Rough figures, taken from calculations and perturbed at random

Q: What does approximate HSE06 give for Al on Hf's site next to Si on Hf's site in HfZrO4 (Pc) (an ordered alloy) (remark: the host may rearrange around Al_Hf–Si_Hf(+1))?
A: The pairing energy for Al_Hf[0] + Si_Hf[1+] -> (Al_Hf-Si_Hf)[1+] (positive = bound) is 0.66 eV.

Q: What does approximate HSE06 give for the silicon–titanium complex (Si_Hf–Ti_Hf) in baddeleyite-type HfO2 (remark: Si_Hf–Ti_Hf(-4) may not be converged; some electrons of Si_Hf(-2) may be the host's own)?
A: The pairing energy for Si_Hf[2-] + Ti_Hf[2-] -> (Si_Hf-Ti_Hf)[4-] (positive = bound) is 0.08 eV.